Source of all values: a machine-learned model estimating the named method's output, not calculations or measurements. Some random noise has been added.

In ML-estimated r2SCAN meta-GGA, the work of adhesion (energy per area to part the interface into relaxed surfaces, leaving the impurity where the energy is lower) associated with the Cr(110)/ZrO₂(111) (baddeleyite type) junction incorporating 0.75 ML of Mg (remark: not checked against measurements) is about 1.22 J m-2.
For Al(001) on molybdenum disilicide-structured MoSi₂(001) with Zr at 9.8 atoms per nm² trapped beneath the film (remark: this method has passed no lab check, and failed one on pairs that react), the ML-estimated r²SCAN+rVV10 work of separation is 4.03 J m-2.
At the ML-estimated r2SCAN meta-GGA level, the relaxed work of separation (cost per unit area of detaching the film, with the impurity on the more favourable face) for an overlayer of Fe(110) on B-terminated aluminium diboride-structured TiB₂(0001) with an amount of Cl equivalent to 0.44 ML at the buried interface (remark: not checked against measurements) is about 0.8 J m-2.
System: the Au(111)/Ti-terminated 211 MAX-structured Ti₂SC(0001) boundary decorated with 1.1e15 atoms/cm² of C (remark: not checked against measurements); functional: ML-estimated r2SCAN meta-GGA; relaxed interfacial work of separation: about 0.39 J m-2.
This section concerns Pb(111) on ZrO₂(-111) (baddeleyite type) with a sheet density of 3.0e14 Ti atoms per cm² where the two meet (remark: not checked against measurements), whose relaxed film-substrate work of separation in ML-estimated r2SCAN meta-GGA is 0.6 J m-2.
Entry for the W(110)/Hf-terminated orthorhombic perovskite-structured SrHfO₃(101) junction incorporating P at an areal density of 1.5 nm^-2 (remark: this method failed a lab check: a work of adhesion's change between two substrates): ML-estimated r²SCAN+rVV10 relaxed work of adhesion = 1.6 J m-2.
For reference, the ML-estimated r²SCAN+rVV10 work of separation for Pd(001) deposited over 1/4 ML of S on Pd-terminated delafossite-structured PdCoO₂(0001) (remark: this method has passed no lab check, and failed one on pairs that react) is 3.2 J m-2.
In ML-estimated r2SCAN meta-GGA, the relaxed work of adhesion associated with Be(0001) deposited over 8.7 Cl atoms per square nanometre on B-terminated aluminium diboride-structured TaB₂(0001) (remark: not checked against measurements) is 0.02 J m-2.
Evaluating the relaxed separation work for CrB-structured NbB(111) coated with Mo(110), with S at an areal density of 3.9 nm^-2 at the boundary (remark: not checked against measurements) with ML-estimated r2SCAN meta-GGA gives about 1.91 J m-2.
In ML-estimated r²SCAN+rVV10, the work of separation associated with an interface holding S at 6.9 atoms per nm² between Au(111) and baryte-structured BaSO₄(100) (remark: this method failed a lab check: a work of adhesion's change between two substrates) is 0.4 J m-2.
